# Machine-learning estimates for possibly hypothetical materials

[ML-r2SCAN] ZnGa₂Se₂S₂ (space group P1, #1): bulk modulus B0 = 47 GPa
[ML-r2SCAN] Ga₂SbSe (space group P3̄m1, #164): bulk modulus B0 = 25 GPa
[ML-r2SCAN] Sc₂Os₃Si (space group P6₃/mmc, #194): bulk modulus B0 = 216 GPa
[ML-r2SCAN] Pt3ZnGa2 (space group P4/mmm): bulk modulus B0 = 193 GPa